Surrogate-model predictions

With ML-predicted DFT-HSE06, we obtain for the carbon-copper pair (C<sub>N</sub>–Cu<sub>Ga</sub>) in GaN a binding energy (positive if they attract) (C_N(+3) + Cu_Ga(0) → C_N–Cu_Ga(+3)) of 4.09 eV.

Calculations on the silver-phosphorus pair (Ag<sub>Sc</sub>–P<sub>Sc</sub>) in bixbyite Sc<sub>2</sub>O<sub>3</sub> with estimated DFT-HSE06 yield a binding energy (positive if they attract) (Fermi level at mid-gap) of 1.47 eV.

Calculations on Si on Al's site next to interstitial Li in alpha-Al2O3 in R-3c with estimated DFT-HSE06 yield a binding energy (positive if they attract) (Si_Al(+1) + Li_i(+1) → Si_Al–Li_i(+2)) of -0.36 eV.

With ML-predicted DFT-HSE06, we obtain for the strontium-zirconium pair (Sr<sub>Hf</sub>–Zr<sub>i</sub>) in HfZrO<sub>4</sub> in No. 7 (modeled as an ordered alloy) a binding energy (positive if they attract) (Sr_Hf(-2) + Zr_i(-1) → Sr_Hf–Zr_i(-3)) of 0.28 eV.

With estimated DFT-HSE06, we obtain for the magnesium-chromium pair (Mg<sub>Si</sub>–Cr<sub>i</sub>) in quartz (SiO<sub>2</sub>) in No. 154 a binding energy (positive if they attract) (Mg_Si(-1) + Cr_i(+1) → Mg_Si–Cr_i(0)) of 3.79 eV.

With ML-predicted DFT-HSE06, we obtain for the indium-chlorine pair (In<sub>Ge</sub>–Cl<sub>i</sub>) in Ge a binding energy (positive if they attract) (In_Ge(-1) + Cl_i(+1) → In_Ge–Cl_i(0)) of 0.59 eV.

With ML-estimated DFT-HSE06, we obtain for the carbon-potassium pair (C<sub>N</sub>–K<sub>B</sub>) in hexagonal BN a binding energy (positive if they attract) (C_N(0) + K_B(0) → C_N–K_B(0)) of 1.8 eV.

Calculations on Si on In's site next to Te on O's site in InGaZnO4 in P2/m (an ordered alloy) with surrogate DFT-HSE06 yield a binding energy (positive if they attract) (Fermi level at mid-gap) of 0.51 eV.

Calculations on the calcium-niobium pair (Ca<sub>Ti</sub>–Nb<sub>Ti</sub>) in anatase TiO<sub>2</sub> with ML-predicted DFT-HSE06 yield a binding energy (positive if they attract) (Ca_Ti(-2) + Nb_Ti(+1) → Ca_Ti–Nb_Ti(-1)) of 0.17 eV.

With ML-DFT-HSE06, we obtain for the oxygen-manganese pair (O<sub>C</sub>–Mn<sub>i</sub>) in 3C-SiC a binding energy (positive if they attract) (O_C(+2) + Mn_i(+1) → O_C–Mn_i(+3)) of -0.72 eV.

Calculations on As on O's site next to P on Ge's site in rutile GeO2 in P42/mnm with ML-estimated DFT-HSE06 yield a binding energy (positive if they attract) (between neutral defects) of 2.48 eV.

Calculations on the aluminum-nitrogen pair (Al<sub>Ga</sub>–N<sub>O</sub>) in β-Ga<sub>2</sub>O<sub>3</sub> with ML-estimated DFT-HSE06 yield a binding energy (positive if they attract) (Al_Ga(0) + N_O(+1) → Al_Ga–N_O(+1)) of -0.15 eV.